# Approximate values from a learned model for known or invented materials (not first-principles results)

Crystal  Symmetry  System  Theory  Remark  Result
Cd3 Mg1 Te4  P-43m  Li-on-Cd substitution (Li_Cd)  ML-DD-RSH-CAM  further charges may be stable  charge-state transition level (0/1−) referenced to the VBM 0.16 eV
β-Ga2O3/β-Al0.25In0.5Ga1.25O3 heterostructure (substrate: β-Ga2O3(001))  -  -  an ML model of a dielectric-dependent hybrid + spin-orbit coupling  this method failed a lab check  ΔE_v (β-Ga2O3 relative to β-Al0.25In0.5Ga1.25O3) -0.19 eV
Se1 Tl2  P63/mmc  -  ML-r2SCAN+rVV10  -  ΔH_f -0.37 eV/atom
Co1 Ni1 Sb8 Sr4  P3m1  -  ML-DFT (r2SCAN)  -  electrical resistivity at 300 K 66 μΩ-cm